1. amorphous Si–Al–Y–Mg–O–N (23.6 at.% Si, 9.8 at.% Al, 3.5 at.% Y, 2.4 at.% Mg, 43.1 at.% O and 17.6 at.% N): ML-DFT (r2SCAN) (remark: a learned potential made the glass) predicted gap with tail states 3.60 eV
2. amorphous Si–Al–O (28.8 at.% Si, 5.5 at.% Al and 65.8 at.% O): ML-DFT (r2SCAN) (remark: a learned potential made the glass) predicted gap with tail states 5.05 eV